ML estimates for known or invented materials (not first-principles results).

## amorphous Ge79Nb15S6 oxide
ML-r²SCAN results
remark: a learned potential made the glass
ε(0): 6.9

## Zr2NbC (P63/mmc), (0001) surface
an ML model of the study of adsorption in HSE06 (starting from r2SCAN's structures) results
DFT-HSE06 adsorption energy of atomic hydrogen: -1.5 eV